Calculated results with some random noise added

wurtzite AlN (space group P63mc), Ga_Al substitutional defect adjacent to an empty N lattice site by approximate HSE06 → 0/-1 ionization level above the VBM 5.07 eV
bixbyite In2O3, substitutional C on the O site and a vacant O site on neighbouring sites by approximate HSE06 (remark: C_O–v_O(+8) may not be converged; C_O–v_O(+6) may not be converged; the host may rearrange around C_O–v_O(+8)) → transition level for +8/+6 relative to the VBM 0.5 eV
4H-SiC (space group P63mc), Mg_Si-Sc_Si complex by approximate HSE06 → energy released by the reaction Mg_Si(0) + Sc_Si(0) → Mg_Si–Sc_Si(0) -0.24 eV
alpha-Al2O3 (space group R-3c), nearest-neighbour pair of a vacancy on the O sublattice and C on the O sublattice by approximate HSE06 → binding energy (attraction positive) for C_O(0) + v_O(+1) → C_O–v_O(+1) 1.52 eV